ML-r2SCAN predicts that Mg2RhPtAl2 (P-6m2) has a minimum unscreened plasma energy over polarizations of 5.0 eV. ML-r2SCAN+rVV10 predicts that a chromium monoboride (111) [Cmcm]/tin dioxide (100) [P42/mnm] junction, lattice match 2 has a shortest film–substrate distance of 1.4 Å. ML-r2SCAN gives LaAgAl (P-6m2) an rms Fermi velocity ⟨v_F²⟩^(1/2) of 4.2 ×10⁵ m/s. ML-r2SCAN gives NaTa4SnSe8 (F-43m) a Debye temperature θ_D from the average phonon frequency of 295 K. ML-r2SCAN predicts that Sr3In (P63/m) has a real part of the relative permittivity at 633 nm of -6. ML-r2SCAN+rVV10 gives Ag3TaSe2S2 (P63/m) an estimated minimum direct energy gap of 2.4 eV. ML-r2SCAN predicts that Pt8Zn2Al (C2/m) has a minimum unscreened plasma energy over polarizations of 3.0 eV. ML-r2SCAN+rVV10 predicts that CuBiPdSe5 (P-31m) has a ρλ along the most favorable axis of 22 ×10⁻¹⁶ Ω m².